Machine-learning estimates, not calculations

surrogate HSE06 gives Sc on Hf's site next to Te on O's site in polar orthorhombic HfO2 a fixed-charge binding energy for Sc_Hf(-1) + Te_O(-2) → Sc_Hf–Te_O(-3) of 0.21 eV.